Estimated by a model fitted to DFT

tetragonal Zr$_{9}$S$_{2}$ (101)/orthorhombic YGe (010)
functional: surrogate r2SCAN+rVV10
W$_{sep}$: 2.79 J m⁻²

tetragonal Nb$_{5}$Te$_{4}$ (100)/rhombohedral Mo$_{3}$Te$_{4}$ (10$\bar{1}$1)
functional: surrogate r2SCAN+rVV10
W$_{sep}$: 0.34 J m⁻²

trigonal Ta$_{2}$C (01$\bar{1}$1)/cubic Fe (100)
functional: surrogate r2SCAN+rVV10
W$_{sep}$: 4.03 J m⁻²

Pm-3m ScPt3(100) on Fm-3m BaO(100)
functional: surrogate r2SCAN+rVV10
remark: this method failed a lab check: work of separation
W$_{sep}$: 1.98 J m⁻²

P6/mmm AlB2(10-12) on P213 FeSi(100)
functional: surrogate r2SCAN+rVV10
remark: this method failed a lab check: work of separation
W$_{sep}$: 3.62 J m⁻²

tetragonal Sn (101)/cubic NaH (100)
functional: surrogate r2SCAN+rVV10
remark: this method failed a lab check: work of separation
W$_{sep}$: 0.38 J m⁻²

tetragonal TaO$_{2}$ (101)/orthorhombic BiNbO$_{4}$ (100)
functional: surrogate r2SCAN+rVV10
remark: this method failed a lab check: work of separation
W$_{sep}$: 2.11 J m⁻²

orthorhombic CuTe (001)/rhombohedral YOF (0001)
functional: surrogate r2SCAN+rVV10
remark: this method failed a lab check: work of separation
W$_{sep}$: 0.29 J m⁻²

tetragonal CaZnF$_{4}$ (101)/hexagonal WS$_{2}$ (0001)
functional: surrogate r2SCAN+rVV10
W$_{sep}$: 0.29 J m⁻²

P63/mmc Mo2GaC(10-10) on Im-3m Cs(110)
functional: surrogate r2SCAN+rVV10
W$_{sep}$: 0.83 J m⁻²

P63/mmc MnSb(10-11) on P6/mmm LaCu2(10-11)
functional: surrogate r2SCAN+rVV10
W$_{sep}$: 2.15 J m⁻²

tetragonal Mo$_{5}$Ge$_{3}$ (110)/hexagonal Cr$_{2}$AlC (0001)
functional: surrogate r2SCAN+rVV10
W$_{sep}$: 4.9 J m⁻²